| formula | space group | case | method | total energy change on exchanging the positions of two nearby atoms [eV] |
|---|---|---|---|---|
| Ba2CuGa3Nb4 | P-4m2 | one copper and one gallium atom with their lattice sites swapped, charge: 0 | ML-r2SCAN meta-GGA | 0.00 |
| AcCeSe3 | Pnma | one cerium and one actinium atom with their lattice sites swapped, charge: 0 | ML-r2SCAN meta-GGA | 0.51 |
| Mn2FeGe | P4/mmm | one iron and one manganese atom with their lattice sites swapped, charge: 0 | ML-r2SCAN meta-GGA | 0.26 |
| Bi2S3 | R-3m | one bismuth and one sulfur atom with their lattice sites swapped, charge: 0 | ML-r²SCAN+rVV10 | 2.80 |
| La2Pd3Si5 | Ibam | Pd and Si on each other's sites, charge: 0 | ML-r2SCAN meta-GGA | 0.63 |
| ErIr2Zn2 | I4/mmm | one iridium and one zinc atom with their lattice sites swapped, charge: 0 | ML-r2SCAN meta-GGA | 0.87 |
| ZnSiAs2 | I-42d | one silicon and one zinc atom with their lattice sites swapped, charge: 0 | ML-r2SCAN meta-GGA | 1.26 |
| Ti5GeSb3 | P63/mcm | one germanium and one antimony atom with their lattice sites swapped, charge: 0 | ML-r2SCAN meta-GGA | 0.86 |
| NdRhFe5 | P4/mmm | one iron and one rhodium atom with their lattice sites swapped, charge: 0 | ML-r2SCAN meta-GGA | -0.01 |
| SbP2 | C2/m | one antimony and one phosphorus atom with their lattice sites swapped, charge: 0 | ML-r²SCAN+rVV10 | 0.50 |
| ordered Ta0.5Nb0.5 | Fd-3m | one tantalum and one niobium atom with their lattice sites swapped, charge: 0 | ML-r2SCAN meta-GGA | -0.05 |
| AgVS2 | P-3m1 | one silver and one vanadium atom with their lattice sites swapped, charge: 0 | ML-r2SCAN meta-GGA | 2.12 |
| ScVO4 | I41/a | one scandium and one vanadium atom with their lattice sites swapped, charge: 0 | ML-r2SCAN meta-GGA | 3.08 |
| WSe2 | R3m | one selenium and one tungsten atom with their lattice sites swapped, charge: 0 | ML-r²SCAN+rVV10 | 8.52 |
| ordered Hf0.5Zr0.5 | P-6m2 | one hafnium and one zirconium atom with their lattice sites swapped, charge: 0 | ML-r2SCAN meta-GGA | 0.22 |
| Zn12InCu6Ni | Cmcm | one nickel and one zinc atom with their lattice sites swapped, charge: 0 | ML-r2SCAN meta-GGA | 0.12 |